{"compound": "RbN₃(112) (I4/mcm) on a CdSe(11-20) (P6₃mc) substrate", "method": "ML-r²SCAN+rVV10 with HSE06 band edges", "ΔE_v (RbN₃ relative to CdSe) [eV]": -1.0}
{"compound": "BeSiN₂(010) (Pna2₁) on a WSe₂(0001) (P6₃/mmc) substrate", "method": "ML-r²SCAN+rVV10 with HSE06 band edges", "ΔE_v (BeSiN₂ relative to WSe₂) [eV]": -2.3}
{"compound": "ScF₃(100) (Pm-3m) on a LaOF(001) (P4/nmm) substrate", "method": "ML-r²SCAN+rVV10 with HSE06 band edges", "ΔE_v (ScF₃ relative to LaOF) [eV]": -3.4}
{"compound": "Si(100) (Fd-3m) on a SnO(001) (P4/nmm) substrate", "method": "ML-r²SCAN+rVV10 with HSE06 band edges", "ΔE_v (Si relative to SnO) [eV]": -0.2}
{"compound": "InGa₃N₄(010) (Cm) [wurtzite (11-20)] on an IrP₃(100) (Im-3) substrate", "method": "ML-r²SCAN+rVV10 with HSE06 band edges", "ΔE_v (InGa₃N₄ relative to IrP₃) [eV]": -2.1}
{"compound": "Pm-3m KMgF3(110) on Pnma LaBO3(101)", "method": "ML-r²SCAN+rVV10 with HSE06 band edges", "ΔE_v (KMgF₃ relative to LaBO₃) [eV]": -3.0}
{"compound": "BN(100) (F-43m) on a MgSc₂S₄(110) (Fd-3m) substrate", "method": "ML-r²SCAN+rVV10 with HSE06 band edges", "ΔE_v (BN relative to MgSc₂S₄) [eV]": 0.1}
{"compound": "InSe(0001) (R3m) on a BaMoO₄(101) (I4₁/a) substrate", "method": "ML-r²SCAN+rVV10 with HSE06 band edges", "ΔE_v (InSe relative to BaMoO₄) [eV]": 1.2}
{"compound": "P-3m1 La2O3(01-11) on P21 Te2O5(001)", "method": "ML-r²SCAN+rVV10 with HSE06 band edges", "ΔE_v (La₂O₃ relative to Te₂O₅) [eV]": 1.0}
{"compound": "CuInO₂(01-12) (R-3m) on a CuGaS₂(101) (I-42d) substrate", "method": "ML-r²SCAN+rVV10 with HSE06 band edges", "ΔE_v (CuInO₂ relative to CuGaS₂) [eV]": -0.4}
{"compound": "GeSe(001) (Pnma) on a CrN(100) (Fm-3m) substrate", "method": "ML-r²SCAN+rVV10 with HSE06 band edges", "ΔE_v (GeSe relative to CrN) [eV]": 0.1}
{"compound": "CuAlO₂(01-12) (R-3m) on a CuInS₂(110) (I-42d) substrate", "method": "ML-r²SCAN+rVV10 with HSE06 band edges", "ΔE_v (CuAlO₂ relative to CuInS₂) [eV]": -0.7}
{"compound": "Ca₂SiO₄(010) (Pnma) on a ScAl₃N₄(010) (Cm) [wurtzite (11-20)] substrate", "method": "ML-r²SCAN+rVV10 with HSE06 band edges", "ΔE_v (Ca₂SiO₄ relative to ScAl₃N₄) [eV]": -1.2}
{"compound": "Te(10-10) (P3₁21) on a CaTiO₃(100) (Pnma) substrate", "method": "ML-r²SCAN+rVV10 with HSE06 band edges", "ΔE_v (Te relative to CaTiO₃) [eV]": 2.9}
{"compound": "F-43m CdTe(111)B on F-43m CdTe(110)", "method": "ML-r²SCAN+rVV10 with HSE06 band edges", "ΔE_v (film relative to the substrate) [eV]": 0.0}
{"compound": "I4mm Pb2ZrTiO6(110) [perovskite (100)] on P42/mmc PtS(101)", "method": "ML-r²SCAN+rVV10 with HSE06 band edges", "ΔE_v (Pb₂ZrTiO₆ relative to PtS) [eV]": -1.1}